# Machine-learning estimates for possibly hypothetical materials

[ML-r²SCAN+rVV10] I4₁/amd HfSiO₄(101)/I4₁/a CaWO₄(112) stack, coincidence cell 3 (remark: this method failed a lab check): interface separation energy = 1.38 J/m2
[ML-r²SCAN] Sc₃CsTe₄ (R-3m, rhombohedral): shear modulus = 23.4 GPa
[ML-r²SCAN with HSE06 band edges] In₂BaO₄ (P2₁/m, monoclinic), chlorine-for-oxygen substitution (ClO), in the growth that favours it most (remark: further charges may be stable): defect formation energy with E_F halfway between the VBM and CBM = 0.95 eV
[ML-HSE] Y₁₂Si₅S₂₈ (P3, trigonal), germanium-for-sulfur substitution (GeS) (remark: further charges may be stable): acceptor ionization energy (0/-1) = 1.71 eV
[ML-r²SCAN] amorphous indium hafnium oxide (In₀.₅₅Hf₀.₄₅O₁.₇₂₅) (remark: a learned potential made the glass): static dielectric constant = 17.7
[ML-r²SCAN] SrSi₂O₅ (C2, monoclinic), one strontium and one silicon atom with their lattice sites swapped, charge: 0: ΔE for site exchange of a nearby atom pair = 6.35 eV
[ML-r²SCAN] (10-12)-oriented Zr₃₂Se₉N₂₇ surface (P31m, trigonal): E_surf = 1.62 J/m2
[ML-r²SCAN with HSE06 band edges] Ag2GaAlS4 (R3), Ag vacancy (remark: further charges may be stable): acceptor ionization energy (0/-1) = 0.27 eV
[ML-r²SCAN with HSE06 band edges] InGaP₂(001)–VAu₂ interface (remark: this method failed a lab check): n-type barrier height = 0.91 eV
[an ML model of a dielectric-dependent hybrid+SOC] β-(InₓGa₁₋ₓ)₂O₃ (x = 0.125)/β-(AlₓIn₁₋ₓ)₂O₃ (x = 0.75) heterostructure on β-AlGaO₃(−201) (remark: this method failed a lab check): ΔE_c (β-Al₁.₅In₀.₅O₃ relative to β-In₀.₂₅Ga₁.₇₅O₃) = 1.03 eV
[ML-GGA-PBEsol] NbCaP₂ (R-3m, rhombohedral): electron-phonon resistivity at 300 K = 54 micro-ohm cm
[ML-r²SCAN] Ga₂La₄O₉ (P2₁/c, monoclinic): conduction-band effective mass = 0.54 m₀
[ML-HSE] NiTl₅Mn₂CaCl₁₄ (P-3m1, trigonal): predicted electronic band gap = 3.90 eV
[ML-r²SCAN+rVV10 with HSE06 band edges] P-3m1 Ge2As2Te5(0001) on Pc Ag2ZnSiS4(010): ΔE_v (Ge₂As₂Te₅ relative to Ag₂ZnSiS₄) = 1.46 eV
[ML-r²SCAN] S impurity in Cu at T = 650 K: Gibbs free energy of grain boundary segregation = -0.97 eV
[ML-r²SCAN] amorphous Hf₃₁Al₁₀.₃O₂₁.₁N₃₇.₆ (remark: a learned potential made the glass): static dielectric constant = 22.1
[ML-r²SCAN and r²SCAN+rVV10] BAlSb₂ (P-4m2, tetragonal): static dielectric constant = 13.2
[ML-r²SCAN] amorphous silicon yttrium magnesium oxide (Si₀.₇₂Y₀.₂₂Mg₀.₀₆O₁.₈₃) (remark: a learned potential made the glass): static dielectric constant = 6.83
[ML-HSE] Sr2BN2F (Pnma), O on N's site (remark: further charges may be stable): (+1/0) level relative to the valence band maximum = 3.23 eV
[ML-r²SCAN] ZnO (P63mc), Zn vacancy (remark: further charges may be stable): acceptor ionization energy (0/-1) = 0.69 eV
[ML-r²SCAN with HSE06 band edges] ZrGaF₇ (Pnma, orthorhombic), zirconium vacancy (VZr) (remark: further charges may be stable): acceptor ionization energy (0/-1) = 2.65 eV
[ML-r²SCAN+rVV10] InY₂Te₄ (Fd-3m, cubic): formation energy from the elements = -1.22 eV per atom
[ML-r²SCAN] Al₁₄Ca₁₂O₃₃ (I-4, tetragonal): formation energy from the elements = -3.29 eV per atom
[ML-r²SCAN] Cu3Bi on amorphous HfO2 (remark: a learned potential made the glass; this method failed a lab check): effective metal work function = 4.19 eV
[ML-r²SCAN with HSE06 band edges] N-terminated diamond(110)–LaPd₅ interface (remark: this method failed a lab check): n-type barrier height = 2.55 eV
[ML-r²SCAN] AuRb₃O₃ (Cc, monoclinic): m_h* = 9.2 m₀
[ML-HSE] LiAlPb2O6 (C2/c), (11-1) surface, from the bulk band edges: ionisation energy = 7.84 eV
[ML-HSE06+SOC] AlₓGa₁₋ₓN (x = 0.375)/InₓAl₁₋ₓN (x = 0.25) heterostructure on AlN(0001) (remark: this method failed a lab check): ΔE_c (In₀.₂₅Al₀.₇₅N relative to Al₀.₃₇₅Ga₀.₆₂₅N) = -0.51 eV
[ML-r²SCAN] (112)-oriented In₁₁NiTi₄ surface (P4mm, tetragonal): E_surf = 0.91 J/m2
[ML-r²SCAN] CaAs₂SnO₆ (R3, rhombohedral): electronic contribution to the dielectric constant = 3.51
[ML-r²SCAN] crystalline Ta3ScN4 on amorphous SiO2 (remark: a learned potential made the glass): work of separation with slabs frozen at the interface geometry = 0.78 J/m2
[an ML model of a learned potential] amorphous gallium tantalum oxide (Ga₀.₇₂Ta₀.₂₈O₁.₇₈): ρ_mass = 5.23 g/cc